- triclinic Ba$_3$Al$_4$O$_9$ (No. 2), aluminum-site magnesium (Mg$_{\mathrm{Al}}$), growth conditions giving the lowest defect formation energy: ML-r2SCAN with HSE06 band edges (remark: further charges may be stable) formation energy (E$_F$ = E$_g$/2) 0.28 eV
- LiCd7 (Fm-3m): ML-DFT (r2SCAN) elastic shear modulus 13.0 GPa
- monoclinic CuTa$_2$O$_6$ (20$\bar{1}$) surface (No. 12): ML-DFT (r2SCAN) ionization potential (IP) 7.44 eV
- GaTi2Nb3O13 (P2/m): ML-DFT (r2SCAN) (remark: without LO-TO splitting) maximum zone-center phonon frequency (no LO-TO splitting) 901 1/cm
- monoclinic Mg$_3$Ta$_4$O$_{12}$F$_2$ (No. 14): ML-hybrid DFT (HSE06) predicted VBM–CBM gap 5.32 eV
- Mo(110) deposited on TeO$_2$(100) (paratellurite structure): ML-r2SCAN+rVV10 with HSE06 band edges electron barrier height 1.99 eV
- delafossite PtCoO$_2$(01$\bar{1}$2)/cubic CdF$_2$(111) Schottky contact: ML-r2SCAN+rVV10 with HSE06 band edges (remark: this method failed a lab check) electron barrier height 0.59 eV
- GaAs/Si0.5Ge0.4375Sn0.0625 on GaAs(001): ML-HSE06+SOC (remark: this method failed a lab check) valence-band offset (first layer minus the second layer) -0.24 eV
- glassy Sn$_{0.42}$Ti$_{0.3}$Mg$_{0.28}$O$_{1.72}$: ML-r2SCAN+rVV10 (remark: a learned potential made the glass) material density 5.07 g cm⁻³
- BaZnO2 (Ima2): ML-DFT (r2SCAN) average LTC at room temperature excluding isotope scattering, from r2SCAN Boltzmann transport calculations 3.05 W m⁻¹ K⁻¹
- cubic K$_2$CF$_6$ (No. 225): ML-hybrid DFT (HSE06) predicted VBM–CBM gap 9.46 eV
- rhombohedral Bi (No. 166), dilute Mn dopant: ML-r2SCAN+rVV10 enthalpy of dissolution of the solute from its elemental form 1.04 eV
- matlockite-type BaHCl(001) grown on hexagonal LaSeF(0001): ML-r2SCAN+rVV10 (remark: this method failed a lab check) separation work 0.62 J/m^2
- glassy Si$_{0.6}$B$_{0.23}$Al$_{0.17}$O$_x$N$_y$ (N/(N+O) = 0.26): ML-r2SCAN+rVV10 (remark: a learned potential made the glass) material density 2.43 g cm⁻³
- orthorhombic K$_3$BiTe$_3$ (100) surface (No. 62): ML-r2SCAN+rVV10 γ$_{surf}$ 0.25 J/m^2
- orthorhombic Ba$_4$MgSi$_2$N$_6$ (No. 70), silicon-site carbon (C$_{\mathrm{Si}}$): ML-r2SCAN with HSE06 band edges (remark: further charges may be stable) transition level ε(+/0) measured from the VBM 0.95 eV
- Ga$_{0.3125}$In$_{0.6875}$As/In$_{0.6875}$Al$_{0.125}$Ga$_{0.1875}$As$_{0.5}$P$_{0.5}$ heterojunction on GaAs$_{0.75}$P$_{0.25}$(001): ML-HSE06+SOC (remark: this method failed a lab check) conduction-band offset (second layer minus the first layer) 0.39 eV
- monoclinic Cr$_5$ThSe$_8$ (No. 8): ML-DFT (r2SCAN) formation energy per atom -1.02 eV/atom
- In0.1875Ga0.8125As0.3125Sb0.6875/In0.6875Al0.3125P on InP(001): ML-HSE06+SOC (remark: this method failed a lab check) valence-band offset (first layer minus the second layer) 1.15 eV
- PrZrO2N (P21/c), O migration by the vacancy mechanism, charge: -2, path: the easiest: ML-r2SCAN on a learned potential's paths migration energy 0.80 eV
- amorphous ScCaO$_3$/4H-SiC: ML-r2SCAN with hybrid band edges (remark: a learned potential made the glass; this method failed a lab check) electron injection barrier 0.29 eV
- orthorhombic Co$_3$N (No. 62): ML-DFT (r2SCAN) (remark: without LO-TO splitting) maximum zone-center phonon frequency (no LO-TO splitting) 612 1/cm
- amorphous Sc76Ta24 oxide: ML-r2SCAN+rVV10 (remark: a learned potential made the glass) Young's modulus of elasticity 130 GPa
- tetragonal Ho$_3$Ga$_2$ (No. 127): ML-DFT-PBEsol bulk resistivity at room temperature 108 uOhm cm